Surrogate-model predictions

surrogate HSE06 run on silicon carbide (space group P63mc, #186), migration of the Mo_Si–V_Si pair, 4H, +1 charge state finished: migration barrier = 5.66 eV
ML-predicted r2SCAN run on TiO2 (space group P42/mnm), Ru migration by the interstitial mechanism, rutile, charge 0 finished: migration barrier = 1.11 eV